Machine-learning estimates, not calculations

Crystal; Space group; Case; Theory; Result
antiferrodistortive strontium titanium oxide; -; C-Mn pair (C_O–Mn_Sr); surrogate HSE06; binding energy (positive if they attract) (Fermi level at mid-gap) 1.08 eV
zinc-blende ZnS; F-43m; Cd on Zn's site next to Mg on Zn's site; ML-HSE06; binding energy (positive if they attract) (Fermi level at mid-gap) 0.07 eV
ordered Hf₀.₅Zr₀.₅O₂; Pc, #7; Al-S pair (Al_Zr–S_O), ordered alloy structure; ML-predicted HSE06; binding energy (positive if they attract) (Al_Zr(-1) + S_O(+4) → Al_Zr–S_O(+3)) 2.89 eV
beta-gallia; C2/m, #12; gallium divacancy (Vac_Ga–Vac_Ga); ML-predicted HSE06; binding energy (positive if they attract) (v_Ga(-1) + v_Ga(+1) → v_Ga–v_Ga(0)) 1.35 eV
monoclinic ZrO2; P21/c; P on Zr's site next to Re on Zr's site; ML-HSE06; binding energy (positive if they attract) (Fermi level at the host's own trapped hole's level) 0.12 eV
bixbyite In2O3; Ia-3; B on In's site next to Ti on In's site; surrogate HSE06; binding energy (positive if they attract) (Fermi level at mid-gap) 0.15 eV
diamond (carbon); -; Be-Ti pair (Be_C–Ti_C); ML-predicted HSE06; binding energy (positive if they attract) (between neutral defects) 4.03 eV
rutile titania; -; Sc-Te pair (Sc_Ti–Te_O); surrogate HSE06; binding energy (positive if they attract) (Sc_Ti(-1) + Te_O(+2) → Sc_Ti–Te_O(+1)) 0.28 eV